Machine-learning estimates, not calculations

Crystal  Case  Method  Remark  Result
3C-SiC  Cu substituting for Si in the first coordination shell of interstitial F  estimated HSE06  shallow levels aren't counted  ε(-1/-2) measured down from the conduction band edge 0.95 eV
monoclinic Ga2O3  B on Ga's site next to Sn on Ga's site  surrogate HSE06  -  E_B (neutral) 0.14 eV